ML estimates for known or invented materials (not calculations)

1. CsLiTcCl6 (P-31c): ML-r2SCAN+rVV10 energy of cohesion 3.49 eV/atom